# Learned estimates of DFT results for real and hypothetical materials (not simulated directly)

Crystal	Space group	System	Functional	Remark	Result
C6H2N3Cl3	No. 4	-	ML-HSE06	-	predicted bandgap energy 4.01 eV
Hf2Co3	No. 64	-	ML-r²SCAN	-	ħω_p 2.25 eV
melt-quenched amorphous titanium-arsenic-tellurium (52 at.% Ti, 16 at.% As and 32 at.% Te)	-	-	ML-r2SCAN+rVV10	a learned potential made the glass	formation energy per atom (E_form) -0.58 eV atom⁻¹
Si7Ge2C6	No. 156	-	ML-r2SCAN+rVV10	-	shear modulus of elasticity 138 GPa
iridium (Ir)	No. 225	dilute limit of Se doping	ML-r²SCAN	-	E_sol relative to the pure solute element 2.83 eV
TaO1.82N0.45 on top of InP	-	-	ML-r2SCAN with hybrid band edges	a learned potential made the glass; this method failed a lab check	conduction band offset (CBO, Ta1O1.82N0.45 relative to InP) 1.48 eV
SrRh2	No. 191	(10-12)-oriented surface	ML-r²SCAN	-	work function φ 3.09 eV
Cu(001)–InTaO4(010) interface	-	-	ML-r2SCAN+rVV10 with HSE06 band edges	-	Ec − EF at the interface 1.85 eV